Surrogate-model predictions

surrogate HSE06 gives P on Y's site next to Zr on Y's site in cubic Y2O3 (space group Ia-3) an E_bind (P(Y)^-2 + Zr(Y)^+1 -> (P(Y)–Zr(Y))^-1, > 0 is attractive) of 0.96 eV.
ML-predicted HSE06 predicts that a substitutional S atom next to a Fe interstitial in carbon (space group Fd-3m, cubic) has an E_bind (E_F = E_v + E_g/2, > 0 is attractive) of 0.54 eV.
ML-estimated HSE06 gives W migration by the interstitial mechanism in ZnSe (space group F-43m) (zinc-blende, charge +6) a migration barrier of 1.91 eV.
ML-estimated HSE06 predicts that a H interstitial next to a Ni interstitial in diamond cubic elemental silicon has an E_bind (p-type limit, E_F = E_v, > 0 is attractive) of 0.26 eV.
ML-estimated HSE06 gives Ni migration by the interstitial mechanism in InP (space group F-43m) (zinc-blende, charge 0) a migration barrier of 0.67 eV.
estimated HSE06 gives Ga replacing Al next to N replacing O in α-aluminium oxide (remark: shallow levels aren't counted) a (+4/+3) level relative to the valence band maximum of 0.11 eV.
estimated HSE06 gives Pd diffusing interstitially in hafnium dioxide (space group Pca2_1, orthorhombic) (polar orthorhombic, q = +2) a migration barrier of 2.38 eV.
ML-estimated HSE06 gives Mg replacing Mo next to Ta replacing Mo in molybdenite (molybdenum(IV) sulfide) (space group P6_3/mmc, hexagonal) (remark: shallow levels aren't counted) a (-3/-4) level's depth below the conduction band minimum of 0.06 eV.